# Surrogate-model predictions for known or invented materials (not first-principles results)

(H5O2)2(SO4) (P-42_1c) / ML-r²SCAN+rVV10 shifted to the HSE06 gap / refractive index at long wavelengths: 1.479